Estimates from a network trained on simulations for known or invented materials (not first-principles results):

Sr0.5Pb0.5HfO3/KNb0.5Sb0.5O3 heterojunction on a (001) Ba0.5Pb0.5GeO3 substrate | an ML model of a dielectric-dependent hybrid + SOC (remark: this method failed a lab check) | electron barrier from the first layer into the second: -0.39 eV
HfLi2Se3 [#12] | ML-r²SCAN | bulk modulus: 43.3 GPa
IrAg3F6 [#14] | ML-r²SCAN | mean electron mass: 0.52 electron masses
Zr(0001) coating on Si-terminated X1 oxyorthosilicate-type La2SiO5(010) | ML-r²SCAN+rVV10 with HSE06 band edges | electron barrier: 1.47 eV